Estimated by a model fitted to DFT

{"formula": "LaB₆(111) covered by InTe(111)", "xc": "ML-predicted r2SCAN+rVV10", "interfacial work of separation [J/m²]": 0.82}